According to ML-r²SCAN, Ru and Zn on each other's sites in La3Ti2Zn6Ru in I4cm (charge: 0) has a close anti-site pair energy of 0.22 eV.

According to ML-r²SCAN, the tellurium–zinc anti-site defect pair in monoclinic NaLi₃ZnTeO₆ in C2, monoclinic (charge: 0) has a close anti-site pair energy of 3.31 eV.

According to ML-r²SCAN, the boron–rhodium anti-site defect pair in orthorhombic BaRh₂B₂ in Fddd, orthorhombic (charge: 0) has a close anti-site pair energy of 2.96 eV.

According to ML-r²SCAN, the cobalt–silicon anti-site defect pair in rhombohedral Hf₃ZrCo₄Si₇ in R3, rhombohedral (charge: 0) has a close anti-site pair energy of 2.02 eV.

At the ML-r²SCAN level, the cobalt–silicon anti-site defect pair in rhombohedral ordered CoSiSb₁.₅P₀.₅ in R3m, rhombohedral (charge: 0) shows a close anti-site pair energy of 2.56 eV.

At the ML-r²SCAN level, the arsenic–indium anti-site defect pair in monoclinic InAsS₃ in Cm, monoclinic (charge: 0) shows a close anti-site pair energy of 0.42 eV.

At the ML-r²SCAN level, the aluminum–molybdenum anti-site defect pair in hexagonal MoAl₅ in P6₃22, hexagonal (charge: 0) shows a close anti-site pair energy of 2.41 eV.

According to ML-r²SCAN, the bismuth–barium anti-site defect pair in tetragonal Ba₂BiO₄ in I4/mmm, tetragonal (charge: 0) has a close anti-site pair energy of 2.33 eV.

At the ML-r²SCAN+rVV10 level, the indium–chromium anti-site defect pair in triclinic InCr₅S₈ in P1, triclinic (charge: 0) shows a close anti-site pair energy of 2.27 eV.

At the ML-r²SCAN+U level, the calcium–silicon anti-site defect pair in clinopyroxene CaMnSi₂O₆ (charge: 0) shows a close anti-site pair energy of 4.07 eV.

According to ML-r²SCAN, the chromium–magnesium anti-site defect pair in tetragonal Mg₂CrRh₅B₂ in P4/mbm, tetragonal (charge: 0) has a close anti-site pair energy of 0.47 eV.

At the ML-r²SCAN+U level, the nickel–titanium anti-site defect pair in monoclinic Pr₂NiTiO₆ in P2₁/c, monoclinic (charge: 0) shows a close anti-site pair energy of 0.68 eV.